Surrogate-model predictions

hexagonal Be(0001)/rhombohedral B6P(0001) interface by ML-estimated r2SCAN+rVV10 (remark: this method failed a lab check: work of separation) => work of separation W_sep 3.38 J/m²
cubic KTaO3(110)/cubic GaAs(110) interface by ML-estimated r2SCAN+rVV10 => work of separation W_sep 1.08 J/m²
hexagonal MoP(10-10)/tetragonal MnO2(100) interface by ML-estimated r2SCAN+rVV10 (remark: this method failed a lab check: work of separation) => work of separation W_sep 1.38 J/m²
Fm-3m Cu(111) on P-3m1 SrMg2Sb2(10-11) by ML-estimated r2SCAN+rVV10 (remark: this method failed a lab check: work of separation) => work of separation W_sep 1.36 J/m²